Q: What does ML-r2SCAN+rVV10 with HSE06 band edges give for the PdBi<sub>2</sub>–single-layer ZrSe<sub>2</sub> interface (remark: this method failed a lab check)?
A: The electron barrier is 0.22 eV.

Q: What does ML-HSE give for Au on O's site in Ag3BO3 (R-3c) (remark: further charges may be stable)?
A: The transition level above valence band (+1/0) is 0.85 eV.

Q: What does ML-r2SCAN+rVV10 with HSE06 band edges give for S on Ag's site in AgAlSiS4 (I-4) (remark: further charges may be stable)?
A: The transition level above valence band (0/-1) is 1.31 eV.

Task: estimate the ML-r²SCAN result for CsKAsSCl (Cmc2<sub>1</sub>, no. 36).
Answer: formation energy -1.37 eV per atom

Q: What does ML-DD-RSH-CAM with spin-orbit coupling give for AcAsO4 (Cccm)?
A: The estimated band gap is 7.96 eV.

Task: estimate the ML-r2SCAN+rVV10 result for the (11-23) Hf<sub>5</sub>Sn<sub>4</sub> surface (P6<sub>3</sub>/mcm, no. 193).
Answer: surface energy 1.73 J/m²

Q: What does an ML model of a dielectric-dependent hybrid with spin–orbit coupling give for the junction between PbTiO<sub>3</sub> and KTa<sub>x</sub>Nb<sub>1−x</sub>O<sub>3</sub> (x = 0.25) grown on KNb<sub>0.5</sub>Sb<sub>0.5</sub>O<sub>3</sub>(001) (remark: this method failed a lab check)?
A: The electron barrier from the first layer into the second is -0.39 eV.

Q: What does ML-r²SCAN give for a neutral Hf vacancy defect in Cu<sub>2</sub>Sb<sub>3</sub>HfTe<sub>8</sub> (Pmna, no. 53) (Hf-rich chemical potentials)?
A: The formation energy is 3.23 eV.

Q: What does ML-HSE give for NaScO<sub>2</sub> (R-3m, no. 166)?
A: The formation energy is -2.97 eV per atom.

Q: What does ML-r2SCAN+rVV10 give for the (102) Zn<sub>4</sub>Se<sub>3</sub>S surface (I-42m, no. 121)?
A: The ionization energy is 6.06 eV.

Task: estimate the ML-HSE result for CsNaSnBr<sub>6</sub> (P312, no. 149).
Answer: estimated band gap 3.27 eV

Q: What does ML-r2SCAN+rVV10 give for CuPtSe<sub>4</sub> (Imma, no. 74)?
A: The estimated band gap is 0.00 eV.